Properties predicted by machine learning for known or invented materials:

| Crystal | Symmetry | Method | Im ε_inter at ħω = 0.75 eV |
|---|---|---|---|
| Al2PtAu | P4mm | ML-r2SCAN meta-GGA | 11.1 |
| Zr2Ru5Si3 | Cmc21 | ML-r2SCAN meta-GGA | 39.2 |
| Co9AgSb2 | P4/mmm | ML-r2SCAN meta-GGA | 52 |
| HfPd9Sn2 | P4/mmm | ML-r2SCAN meta-GGA | 37.6 |